Surrogate-model predictions for possibly hypothetical materials (not calculations)

ML-r²SCAN+rVV10 with HSE06 band edges run on Pt3Sn(111) on Al2O3(100) (β-gallia structure) finished: electron barrier = 3.44 eV
ML-r²SCAN+rVV10 run on Ag₂Mg₅Ba₃Ge₆As₆N₄ (P-1), at 300 kelvin finished: isotopically pure lattice thermal conductivity = 1.42 W/(m K)
ML-DFT-r2SCAN run on Li2Nd3Ni2Sn3 (P3m1) finished: plasma frequency = 2.43 eV
ML-r²SCAN+rVV10 run on bilayer GaSnTe (remark: this method failed a lab check) finished: work of separation = 0.243 J/m²
ML-DFT-HSE06 run on BaPdTeO6 (P312), N on O's site (remark: further charges may be stable) finished: transition level above valence band (0/-1) = 2.61 eV
ML-DFT-r2SCAN run on Bi₂SnNa₂ (Immm), (112)-oriented surface finished: work function = 3.68 eV
ML-r²SCAN+rVV10 run on KLiBeF4 (P21/m) finished: estimated band gap = 7.71 eV
ML-DFT-HSE06 run on K₄SiS₄ (Cc) finished: estimated band gap = 4.05 eV
ML-DD-RSH-CAM run on AuSbO4 (C2/c), O vacancy (remark: further charges may be stable) finished: transition level above valence band (0/-1) = 3.97 eV
ML-DFT-r2SCAN run on La2Tb6Al3Si9Os4Au16 (P-4m2) finished: plasma frequency = 2.81 eV
ML-r²SCAN+rVV10 with HSE06 band edges run on P21/m ZrS3(001) on Fm-3m MgO(100) finished: valence offset (film less substrate) = -0.29 eV
ML-DFT-HSE06 run on Y2AlN3 (Immm), (010) surface, from the bulk band edges finished: ionization potential = 3.64 eV
ML-DFT-r2SCAN run on SrTiFe₂O₆ (R-3) finished: mean electron effective mass = 7.8 electron masses
ML-r²SCAN+U run on CoBiO3 (Pnma), (001) surface finished: ionization potential = 5.37 eV
ML-DFT-HSE06 run on TlScSe₂O₈ (P-3m1) finished: estimated band gap = 5.60 eV
ML-r²SCAN+rVV10 run on lead iodide monolayer/Ti₃C₂Cl₂ finished: unrelaxed work of separation = 0.19 J/m²